Neural-network predictions for possibly hypothetical materials (not simulated directly)

Within ML-r²SCAN+D3, melt-quenched amorphous Te0.69Ge0.2Sb0.11 (remark: a learned potential made the glass) is found to have a ΔE_form of 0.05 eV per atom. Within ML-r2SCAN meta-GGA, melt-quenched amorphous Si0.83Y0.17Ox (remark: a learned potential made the glass) is found to have a ΔE_form of -3.05 eV per atom. Within ML-r2SCAN meta-GGA, melt-quenched amorphous Si0.47Al0.31Y0.22O1.73 (remark: a learned potential made the glass) is found to have a ΔE_form of -3.17 eV per atom. melt-quenched amorphous Si0.63Y0.22Sc0.15O1.81 was studied in ML-r2SCAN meta-GGA (remark: a learned potential made the glass), where its ΔE_form equals -3.21 eV per atom. Within ML-r²SCAN+D3, melt-quenched amorphous Te0.29As0.24Sb0.18S0.16Ge0.13 (remark: a learned potential made the glass) is found to have a ΔE_form of 0.01 eV per atom. Within ML-r2SCAN meta-GGA, silicon yttrium oxynitride glass (Y/(Si+Y) = 0.14, N/(N+O) = 0.4) (remark: a learned potential made the glass) is found to have a ΔE_form of -2.20 eV per atom. melt-quenched amorphous S0.74Si0.26 was studied in ML-r²SCAN+D3 (remark: a learned potential made the glass), where its ΔE_form equals -0.51 eV per atom. Within ML-r²SCAN+D3, melt-quenched amorphous Se0.56As0.23S0.21 (remark: a learned potential made the glass) is found to have a ΔE_form of 0.03 eV per atom.